Estimates, from a fitted model

# ML-estimated average atomic volume [Å³]; ML-estimated energy of formation [eV/atom]; ML-estimated bulk modulus [GPa]; ML-estimated Debye temperature Θ_D [K]; ML-estimated shear modulus [GPa]
Rb5Cr2PtI6Br9 is 34, -1.19, 14.5, 122, 7.1
TcF4CRb4 is 22, -2.06, 25.0, 187, 11.7
NbNa4KO5 is 15.0, -2.23, 53, 403, 27.1
MoK2SBr2O12 is 15.7, -1.05, 23.4, 251, 12.7
SrH2In2 is 19.2, -0.32, 39.6, 273, 29.8
Na7AlH2C4O12Cl4 is 14.0, -1.90, 32.3, 354, 16.6
V7B2Cl2F3 is 12.9, -1.40, 97, 432, 54
trifluoroiodomethane is 21, -1.25, 7.8, 144, 4.46